Values estimated by a neural network for materials that may not exist (not simulated directly)

[ML-r²SCAN] Mg4Zn7Bi (P2_1/m, #11): plasma frequency ωp = 4.89 eV
[ML-r²SCAN] amorphous La71Si29 oxynitride with 8% N (remark: a learned potential made the glass): E_form = -3.30 eV atom⁻¹
[an ML model of a dielectric-dependent hybrid with spin–orbit coupling] β-Al0.5In0.25Ga1.25O3/β-Al0.75In0.25GaO3 heterojunction, strained to β-LuGaO3 (001) (remark: this method failed a lab check): VBO (β-Al0.5In0.25Ga1.25O3 relative to β-Al0.75In0.25GaO3) = 0.10 eV
[ML-HSE] BaPF5 (Pbcm): ε∞ = 2.23
[ML-r²SCAN] YSn3 contact to GaN(000-1): interfacial energy per unit area (γ_int) = 0.64 J m-2
[ML-r²SCAN] La2SNSe4 (P2_1/c, #14): estimated VBM–CBM gap = 0.35 eV
[ML-r2SCAN+rVV10 with HSE06 band edges] Nd2O3(0001) [P-3m1] deposited on GaAs(111)A [F-43m], lattice match 3 (remark: 4f levels left out): VBO (Nd2O3 relative to GaAs) = -3.16 eV
[ML-r2SCAN+rVV10] monolayer PtSe2 on AuIn2(111): work per unit area to rigidly separate the interface = 0.58 J m-2
[ML-HSE] MgSi2O5 (Cmcm), Si vacancy (remark: further charges may be stable): E(0/-1) - E_VBM = 2.16 eV
[ML-r²SCAN] Ca (Im-3m), dilute Ru solute: solution energy relative to the elemental solute = 0.87 eV
[ML-HSE] MgAl2CdSe5 (Amm2, #38): ε∞ = 5.11
[ML-r2SCANh] BaSrTe2O2N4 (Pc, #7) (remark: without LO-TO splitting): highest Γ-point phonon frequency = 1384 cm⁻¹
[ML-DD-RSH-CAM] Sr2Sb2O7 (Imma), Sb on Sr's site (remark: further charges may be stable): E(+1/0) - E_VBM = 4.59 eV
[ML-r²SCAN] Ti2GaAu2 (P312, #149): plasma frequency ωp = 2.19 eV
[ML-r²SCAN] a-Co–Fe–B (68 at.% Co, 7 at.% Fe and 25 at.% B) (remark: a learned potential made the glass; the modulus is about 15% above a fully relaxed glass's): Young's modulus = 191 GPa
[ML-r²SCAN] Hf3Co16B2Ir11W10 (P-6m2, #187): estimated VBM–CBM gap = 0.00 eV
[ML-r²SCAN] Y6Co2Au (Immm, #71): formation energy per atom = -0.24 eV atom⁻¹
[ML-r2SCAN+rVV10 with HSE06 band edges] Bi(01-12) [R-3m] deposited on LiBr(100) [Fm-3m] (remark: this method failed a lab check): barrier height ΦBn = 3.06 eV
[ML-HSE06 with spin–orbit coupling] InP/InAs0.6875P0.3125 heterojunction, strained to InAs (001) (remark: this method failed a lab check): VBO (InP relative to InAs0.6875P0.3125) = -0.17 eV
[ML-HSE] K2MgScNi2F11 (P-1, #2): estimated VBM–CBM gap = 6.47 eV
[ML-RPBE] La8MgN5(001) slab (C2/m, #12): ΔE_H (RPBE) = -0.88 eV
[ML-RPBE] HoNi2Al5(011) slab (Immm, #71): ΔE_H (RPBE) = -0.42 eV
[ML-r2SCAN+rVV10 with HSE06 band edges] Co2FeSi(111) [Fm-3m] deposited on CaMg2Sb2(0001) [P-3m1] (remark: this method failed a lab check): barrier height ΦBn = 0.40 eV
[ML-r2SCAN+U+rVV10] CoC4O4·4H2O (C2/c, #15): hole effective mass mp* = 7.1 m_e
[ML-r²SCAN] SrAl2C2 (P-3m1, #164): ε∞ = 8.4
[ML-r2SCAN+U] Rb2Na4MgZn2Ni3F18 (Fm-3m, #225): hole effective mass mp* = 6.5 m_e
[ML-HSE06 with spin–orbit coupling] CdS0.1875Te0.8125/Cd0.6875Mg0.3125S0.25Te0.75 heterojunction, strained to CdTe (001) (remark: this method failed a lab check): CBO (Cd0.6875Mg0.3125S0.25Te0.75 relative to CdS0.1875Te0.8125) = 0.24 eV
[ML-r2SCAN with HSE06 band edges] LiHgZn3InS6 (Pm, #6), V_{S}, defect formation energy minimized over growth conditions (remark: further charges may be stable): defect formation energy E^f for a mid-gap Fermi level = 1.53 eV
[ML-r2SCAN+U] Sr4FeRuO8 (Cmmm, #65), absolute temperature 300 K: κL (isotopically pure) = 4.0 W/mK
[ML-r²SCAN] Y3Be4Cu27Si6Mo2 (I4_1/amd, #141): resistivity ρ at 300 K = 35.3 μΩ-cm
[ML-DD-RSH-CAM] Mn2Sc2S5 (P2/m, #10), S_{Mn} (remark: further charges may be stable): E(0/-1) - E_VBM = 1.15 eV
[ML-r²SCAN] Ni (P6_3/mmc, #194), Si at infinite dilution: solution energy relative to the elemental solute = -1.51 eV